crystal & space group & case & method & remark & (-1/0) level relative to the valence band maximum [eV] \\
\hline
Nb2S9 & P-1 & N on S's site & ML-HSE & further charges may be stable & 0.93 \\